| crystal | space group | system | functional | remark | result |
|---|---|---|---|---|---|
| Li-Mg-Ga compound Li3MgGa2 | P63/mmc | (10-10)-oriented surface | ML-r²SCAN | - | electron work function 3.14 eV |
| KTa0.5Nb0.5O3/LaAlO3 heterostructure (substrate: BaTiO3(001)) | - | - | an ML model of a dielectric-dependent hybrid + spin-orbit coupling | this method failed a lab check | valence-band edge of KTa0.5Nb0.5O3 above that of LaAlO3 -0.08 eV |
| yttrium copper titanium oxide Y7Cu16TiO32 | P1 | at 300 K | ML-r2SCAN+rVV10 | - | lattice thermal conductivity κ_pure of isotopically pure material 8.5 W/m-K |
| barium strontium indium selenide Ba3Sr2In10Se20 | P21 | F-on-Ba substitution | ML-HSE06 | further charges may be stable | transition level ε(1+/0) measured from the VBM 0.60 eV |